Machine-learning estimates, not calculations

zinc-blende GaAs, As in place of one Ga atom paired with Lu in place of one Ga atom by ML-estimated HSE06 => binding energy, neutral complex from neutral partners 0.18 eV
wurtzite AlN, Cd occupying one Al site adjacent to Y occupying one Al site by surrogate HSE06 => energy released by the reaction Cd_Al(-1) + Y_Al(0) → Cd_Al–Y_Al(-1) -0.01 eV
SiC (P63mc), Co in interstitial configuration carrying total charge +2, 4H by surrogate r2SCAN => migration enthalpy 2.46 eV
β-Ga2O3, 1NN complex of Te occupying one O site with an extra Cr atom between lattice sites by ML-predicted HSE06 (remark: shallow levels aren't counted) => ε(+3/+2) − E_V 1.23 eV
hexagonal GeO2, F_O-Se_O pair by surrogate HSE06 => binding energy (positive if they attract) (F_O(+1) + Se_O(+2) → F_O–Se_O(+3)) -0.71 eV
rhombohedral LaAlO3, Ga at a site normally held by La and a single B atom replacing Al on neighbouring sites by ML-estimated HSE06 => complex binding energy for total charge -2 0.36 eV
hexagonal La2O3 (P-3m1), 1NN complex of the V_O defect with C at a site normally held by O by estimated HSE06 => binding energy associated with C_O(0) + v_O(+2) → C_O–v_O(+2) 0.52 eV
alpha-quartz SiO2 (P3221), S_O-Zn_Si pair by ML-HSE06 => binding energy (attraction positive) for S_O(0) + Zn_Si(0) → S_O–Zn_Si(0) 4.07 eV
diamond cubic Si, interstitial Fe adjacent to one Fe atom in an interstitial position by ML-predicted HSE06 => Fermi-level-dependent binding energy at the valence band's top 0 eV
HfO2 (Pca21), -1 state of Br_O + V_O complex, polar orthorhombic by ML-predicted r2SCAN => energy barrier for diffusion (excluding formation) 3.12 eV
ZnSe (F-43m), Fe(i) with charge +1, zinc-blende by estimated r2SCAN => migration barrier 0.37 eV
Hf0.5Zr0.5O2 in hafnia's polar orthorhombic form, with Hf and Zr in alternate (001) planes, Mg on Hf's site next to Mg on Zr's site by surrogate HSE06 => binding energy of the pair in charge state -4 -0.52 eV
α-Al2O3, scandium in place of one aluminum atom next to the oxygen vacancy by ML-predicted HSE06 (remark: shallow levels aren't counted) => ε(0/-1) − E_V 6.89 eV
zinc-blende InP, Sb on In's site next to Sc on In's site by estimated HSE06 => neutral-state association energy 0.04 eV
hafnon, HfSiO4, Se_O with a neighbouring V_O, q = +2 by ML-estimated HSE06 => rate-limiting migration barrier 2.77 eV
crystalline InGaZnO4, with Ga and Zn ordered in rows, Fe on the Ga sublattice and substitutional Zn on the Ga site side by side by ML-HSE06 => defect-pair binding energy for Fe_Ga(0) + Zn_Ga(0) → Fe_Ga–Zn_Ga(0) 0.37 eV
GaSb, mobile interstitial Si in charge state 0, zinc-blende by surrogate r2SCAN => rate-limiting migration barrier 0.57 eV
wurtzite GaN, nickel interstitial beside interstitial nitrogen by ML-estimated HSE06 (remark: shallow levels aren't counted) => E(+2/+1) − E_VBM 0.86 eV
monoclinic ZrO2 (P21/c), Si substituting for O next to the As_Zr substitutional defect by surrogate HSE06 (remark: shallow levels aren't counted) => ε(-3/-5) referenced to the valence band edge 5.02 eV